Estimates for ideal, clean interfaces

[surrogate r2SCAN+rVV10] P63mc ZnO(10-10) on R-3m NaRhO2(0001): interfacial work of separation = 1.3 J/m^2
[surrogate r2SCAN+rVV10] hexagonal VB₂(101̄1)/hexagonal LaCu₂(0001) junction: interfacial work of separation = 2.7 J/m^2
[surrogate r2SCAN+rVV10] cubic Laves phase PrPt₂(110)/cubic AlAs(110) junction (remark: this method failed a lab check: work of separation): interfacial work of separation = 2 J/m^2
[surrogate r2SCAN+rVV10] hexagonal SrAg₅(0001)/tetragonal Bi₂O₂Se(112) junction (remark: this method failed a lab check: work of separation): interfacial work of separation = 1.4 J/m^2
[surrogate r2SCAN+rVV10] hexagonal FeSn(101̄0)/cubic LaRu₂(111) junction: interfacial work of separation = 2.6 J/m^2
[surrogate r2SCAN+rVV10] hexagonal TaB₂(0001)/cubic ScNiBi(110) junction (remark: this method failed a lab check: work of separation): interfacial work of separation = 3.3 J/m^2
[surrogate r2SCAN+rVV10] R-3m PdCoO2(0001) on C2/c Nb2O5(100) (remark: this method failed a lab check: work of separation): interfacial work of separation = 2.4 J/m^2
[surrogate r2SCAN+rVV10] hexagonal Be(101̄0)/monoclinic Te₂O₅(001) junction (remark: this method failed a lab check: work of separation): interfacial work of separation = 2.1 J/m^2
[surrogate r2SCAN+rVV10] marcasite-type NiSb₂(010)/hexagonal TaSi₂(101̄0) junction: interfacial work of separation = 2.3 J/m^2
[surrogate r2SCAN+rVV10] P-6m2 TaN(10-10) on Fm-3m Rh(110): interfacial work of separation = 2.8 J/m^2
[surrogate r2SCAN+rVV10] I4/mcm RbN3(001) on Fm-3m KCl(100): interfacial work of separation = 0.3 J/m^2
[surrogate r2SCAN+rVV10] fcc Pt(110)/Heusler Co₂MnGe(100) junction: interfacial work of separation = 4.9 J/m^2
[surrogate r2SCAN+rVV10] Pm-3m NbRh3(111) on Pm-3m Pd3Sn(111): interfacial work of separation = 4.2 J/m^2
[surrogate r2SCAN+rVV10] Pnma P2O5(100) on P41212 SiO2(001): interfacial work of separation = 0.8 J/m^2
[surrogate r2SCAN+rVV10] FeB-type ZrGe(010)/D03 Fe₃Si(111) junction: interfacial work of separation = 3.6 J/m^2
[surrogate r2SCAN+rVV10] rhombohedral Bi(0001)/cubic ZrIr₃(100) junction: interfacial work of separation = 2.7 J/m^2
[surrogate r2SCAN+rVV10] hexagonal TaB₂(101̄1)/hexagonal LaCu₂(101̄1) junction: interfacial work of separation = 2.6 J/m^2
[surrogate r2SCAN+rVV10] rock-salt InTe(110)/C15 HfMo₂(110) junction: interfacial work of separation = 2.8 J/m^2
[surrogate r2SCAN+rVV10] fluorite-type NiSi₂(111)/cubic PrB₆(111) junction: interfacial work of separation = 1.6 J/m^2
[surrogate r2SCAN+rVV10] hexagonal MoN(101̄0)/tetragonal Rb₂HgO₂(001) junction (remark: this method failed a lab check: work of separation): interfacial work of separation = 0.3 J/m^2
[surrogate r2SCAN+rVV10] P-31m BaSb2O6(11-20) on P42/mnm SnO2(101): interfacial work of separation = 1.6 J/m^2
[surrogate r2SCAN+rVV10] F-43m GaSb(110) on Ama2 Sr2SnS4(100): interfacial work of separation = 0.5 J/m^2
[surrogate r2SCAN+rVV10] Imm2 Cu2SnTe3(010) on I-42d CuGaS2(110) (remark: this method failed a lab check: work of separation): interfacial work of separation = 0.4 J/m^2
[surrogate r2SCAN+rVV10] tetragonal CuInSe₂(110)/tetragonal AlGaAs₂(112) [zincblende (110)] junction: interfacial work of separation = 1.4 J/m^2
[surrogate r2SCAN+rVV10] hexagonal Nb₃S₄(101̄0)/cubic Mg₂Sn(110) junction (remark: this method failed a lab check: work of separation): interfacial work of separation = 1.3 J/m^2
[surrogate r2SCAN+rVV10] orthorhombic ZrPtGe(100)/orthorhombic MoO₃(100) junction (remark: this method failed a lab check: work of separation): interfacial work of separation = 3.8 J/m^2
[surrogate r2SCAN+rVV10] trigonal ZrSe₂(0001)/monoclinic Y₂Si₂O₇(110) junction: interfacial work of separation = 0.4 J/m^2
[surrogate r2SCAN+rVV10] hexagonal Zr(101̄0)/hexagonal WC(101̄1) junction: interfacial work of separation = 4.6 J/m^2
[surrogate r2SCAN+rVV10] Sc(0001) on B-ended MgB2(10−14) (aluminium diboride structure) (remark: this method has passed no lab check, and failed one on pairs that react): interfacial work of separation = 2.9 J/m^2
[surrogate r2SCAN+rVV10] Pm-3m Cu3Au(111) on I4/mcm Zr2Ni(110): interfacial work of separation = 3.7 J/m^2
[surrogate r2SCAN+rVV10] hexagonal LaCu₂(0001)/rhombohedral As(0001) junction: interfacial work of separation = 1.7 J/m^2
[surrogate r2SCAN+rVV10] P-6m2 WC(10-10) on I4/mmm In(110): interfacial work of separation = 2.1 J/m^2